# Neural-network predictions for materials that may not exist

[ML-r²SCAN+rVV10] Nb2CS2–ML GaSe interface: unrelaxed work of separation W_sep = 0.28 J m-2
[an ML model of a learned potential] glassy GeSiAsSeS (atomic ratio Ge:Si:As:Se:S = 29:11:22:31:7): dens. = 4.13 g/cm^3
[ML-DFT (r2SCAN)] La2IrMnGe4 [Amm2]: bare plasma frequency ωpl = 2.30 eV
[ML-HSE06+SOC] In0.6875Ga0.3125As0.75P0.25/Al0.8125Ga0.1875As0.6875Sb0.3125 on GaAs(001) (remark: this method failed a lab check): valence band offset (first layer relative to the second layer) = -0.02 eV
[ML-r²SCAN+rVV10] InP(100) [F-43m] with a Ba3GeO(010) [Pnma] overlayer (remark: this method failed a lab check): work of separation W_sep = 1.41 J m-2
[ML-DD-RSH-CAM] Ca2GeO4 [Pnma], Ga_Ge defect (remark: further charges may be stable): (0/-1) charge transition level above the VBM = 3.25 eV
[ML-r²SCAN+rVV10] Sn(100)–ML BiOBr interface: unrelaxed work of separation W_sep = 0.28 J m-2
[ML-r²SCAN and r²SCAN+rVV10] Cs7NaGa4Ag4Br24 [Cm]: electronic dielectric constant = 3.31
[ML-DFT (r2SCAN)] Sr4Mg8Zn4Pt3Rh [Pmma]: ΔEf = -0.46 eV per atom
[ML-r²SCAN+rVV10] Ta2Se–ML BiOBr interface: unrelaxed work of separation W_sep = 0.27 J m-2
[ML-hybrid DFT (HSE06)] RaHf2HgGe6As2O23 [P1]: electronic dielectric constant = 3.14
[ML-r²SCAN+rVV10] Na4ICl3 [Cmmm]: electron band mass = 0.37 m0
[an ML model of a dielectric-dependent hybrid+SOC] KNbO3/PbZr0.5Ti0.5O3 on Sr0.5Pb0.5SnO3(001) (remark: this method failed a lab check): conduction band offset (second layer relative to the first layer) = 1.04 eV
[ML-DFT (r2SCAN)] MgCoSi8Ir2Pd2 [Pca2_1]: incompressibility = 163 GPa
[ML-r²SCAN+rVV10] NiO(100) [Fm-3m] with a Si3N4(10-10) [P31c] overlayer (remark: this method failed a lab check): work of separation W_sep = 2.22 J m-2
[an ML model of a dielectric-dependent hybrid+SOC] β-Al0.25In0.5Ga1.25O3/β-(Al0.625Ga0.375)2O3 interface (substrate: β-Al0.5Sc0.25Ga1.25O3(010)) (remark: this method failed a lab check): valence band offset (first layer relative to the second layer) = 0.26 eV
[ML-r²SCAN+rVV10] TiO(20-1) [C2/m] with a ZrS(001) [P4/nmm] overlayer, fit 2 (remark: this method failed a lab check): work of separation W_sep = 1.35 J m-2
[ML-DFT (r2SCAN)] Ra3GeO [Pnma]: direction-averaged phonon thermal conductivity of the isotopically pure crystal at 300 K from the Boltzmann transport equation with r2SCAN = 0.84 W m⁻¹ K⁻¹
[ML-hybrid DFT (HSE06)] NbVF6(001) [P-1], from the bulk band edges: ionisation energy = 5.40 eV
[ML-hybrid DFT (HSE06)] SnMoP4O15(311) [P2_1], from the bulk band edges: ionisation energy = 10.09 eV
[ML-r²SCAN+rVV10 with HSE06 band edges] NbC(100)–ML SnS interface (remark: this method failed a lab check): n-type Schottky barrier height = 0.60 eV
[ML-DFT (r2SCAN)] La6CuRh2Ni [R3]: rigidity modulus = 11.7 GPa
[ML-r²SCAN+rVV10] SnO2(110) [P4_2/mnm] with a CaCd2P2(10-11) [P-3m1] overlayer, fit 2 (remark: this method failed a lab check): work of separation W_sep = 0.99 J m-2
[ML-r²SCAN+rVV10] MgCdTeS [R3m]: electron band mass = 0.194 m0